Surrogate-model predictions.

tetragonal La3Mn2AlRuRh10 (space group P4/mmm, #123) | ML-DFT (r2SCAN) | Fermi velocity vF (rms): 2.85 ×10⁵ m/s
tetragonal CaPt2GaGe (space group P4/nmm, #129) | ML-DFT (r2SCAN) | interband ε2 at 0.5 eV: 90
orthorhombic CeIr2SnTe (space group Cmcm, #63) | ML-DFT (r2SCAN) | B: 117 GPa
C8H26O4Hg2 (space group P2/c) | ML-r2SCAN + SOC | valence-band linear Rashba/Dresselhaus spin-splitting coefficient: 0.0000 eV Å
orthorhombic Rb2Hg3Se4 (space group Ibam, #72) | ML-r2SCAN+rVV10 | C12: 18 GPa
triclinic H3P7O9 (space group P-1, #2) | ML-r2SCANh | volume per atom: 15.2 Å3/atom
trigonal CsCaYI6 (space group P-31c, #163) | ML-r2SCAN+rVV10 | electron effective mass for density of states calculations: 8.3 m₀
monoclinic ordered Cs1.75Rb0.25NbAgSe4 (space group Pm, #6) | ML-r2SCAN+rVV10 | predicted smallest direct gap: 1.80 eV
monoclinic Ag2CdSiSe2Te2 (space group C2, #5) | ML-DFT (r2SCAN) | max. piezo charge constant d (shear mode): 13.2 pC/N
orthorhombic Fe3As2 (space group Pnma, #62) | ML-DFT (r2SCAN) | interband ε2 at 1 eV: 35.3
orthorhombic Rh5Sn2Ge (space group Pbam, #55) | ML-DFT (r2SCAN) | dielectric loss factor ε″ at 633 nm wavelength: 26.7
monoclinic Rb6Si2GeAs6 (space group Pm, #6) | ML-r2SCAN shifted to the HSE06 gap | refractive index nc at 589 nm: 2.97
tetragonal ScHf4Pd5 (space group P4/mmm, #123) | ML-DFT (r2SCAN) | minimum unscreened plasma frequency: 4.18 eV
trigonal ordered Cs1.5Li0.5ZnBr4 (space group P-3m1, #164) | ML-r2SCAN+rVV10 | cohesive energy: 2.92 eV/atom
monoclinic HgTe3S4 (space group C2, #5) | ML-r2SCAN+rVV10 | predicted direct band gap deformation potential ∂Eg,dir/∂ln V: 2.81 eV
tetragonal V5Bi4Mn (space group P4/mmm, #123) | ML-DFT (r2SCAN) | DOS at the Fermi level (SOC included): 0.65 per eV per atom